Source of all values: a machine-learned model estimating the named method's output, not calculations or measurements. Some random noise has been added.

For Mo(110) deposited over a sheet density of 4.7e14 manganese atoms per cm² on BaO-terminated BaTiO3(001) (remark: not checked against measurements), we find the surrogate r²SCAN work of separation (relaxed, with the impurity staying on whichever surface gives the lower energy) to be 1.6 J/m^2.
Applied to rutile-type SiO2(100) covered first with 10.8 atoms/nm² of sulfur and then with Zn(0001) (remark: this method failed a lab check: a work of adhesion's change between two substrates), surrogate r²SCAN+rVV10 gives the relaxed interfacial work of separation as 0.2 J/m^2.
Density functional theory with surrogate r²SCAN+rVV10 puts the work of separation for Cu(001) bonded to TaN-terminated Ta2N(-12-11) with 10.8 atoms of carbon per square nanometre in between (remark: this method has passed no lab check, and failed one on pairs that react) at 1.5 J/m^2.
We report the surrogate r²SCAN+rVV10 relaxed work of adhesion for the Cu(111)/VB(101) interface after the addition of zirconium at 0.58 monolayer coverage (remark: this method has passed no lab check, and failed one on pairs that react) as 3.1 J/m^2.
The surrogate r²SCAN functional places the relaxed work of separation for HfC(001) covered first with a sheet density of 5.3e14 chlorine atoms per cm² and then with Fe(110) (remark: not checked against measurements) at about 0.1 J/m^2.
Entry for the Al3Sc(111)/YOF(0001) stack with oxygen impurities at 1.0e15 cm⁻² between the layers (remark: this method failed a lab check: a work of adhesion's change between two substrates): surrogate r²SCAN+rVV10 relaxed work of separation (impurity left on the energetically preferred surface) = about 0.7 J/m^2.
The relaxed work of separation that surrogate r²SCAN+rVV10 assigns to the TiN(001)-on-La-terminated La2SiO5(010) interface carrying 5.7e14 fluorine atoms per square centimetre (remark: this method failed a lab check: a work of adhesion's change between two substrates) is 2.0 J/m^2.
Checked the surrogate r²SCAN+rVV10 interfacial work of separation for the Nb(110)/TiAl-terminated Ti3AlN(111) boundary decorated with 8.0 magnesium atoms per square nanometre (remark: this method has passed no lab check, and failed one on pairs that react) and got 2.42 J/m^2.
With exchange and correlation described by surrogate r²SCAN+rVV10, the work of separation (relaxed separated slabs minus the joined interface, per unit area, with the impurity on its preferred side) for the Mo(110)/La2SiO5(100) junction incorporating chlorine at 12.4 atoms per nm² (remark: this method failed a lab check: a work of adhesion's change between two substrates) is 0.91 J/m^2.
Evaluating the work of adhesion (energy per area to part the interface into relaxed surfaces, leaving the impurity where the energy is lower) for Cr(110) on VN(110) with 0.33 ML of carbon between them (remark: this method has passed no lab check, and failed one on pairs that react) with surrogate r²SCAN+rVV10 gives 3.3 J/m^2.
